Values estimated by a neural network for possibly hypothetical materials

ML-r²SCAN predicts that Hf3Sn (Pmmn) has a plasma frequency of 3.11 eV. ML-r²SCAN predicts that Sm$_{3}$BTe$_{2}$ (Immm, no. 71) has a shear modulus of 36.9 GPa.